{"compound": "Te in Al at 400 K", "method": "ML-DFT (r2SCAN)", "grain boundary segregation free energy [eV]": -1.10}
{"compound": "P63/mmc Pr(0001) on R-3m Bi2Te3(0001)", "method": "ML-r²SCAN+rVV10", "remark": "this method failed a lab check", "W_sep [J m-2]": 1.84}